Output of a DFT surrogate for possibly hypothetical materials (not first-principles results).

At the ML-DFT-r2SCAN level, In in Ni at 400 K shows a free energy change per solute atom on segregation from the bulk to grain boundaries of -0.74 eV. According to ML-DFT-HSE06, Lu₃Be₃Ge₂SbO₁₄ (space group P321, trigonal) has an optical permittivity ε_opt of 3.38.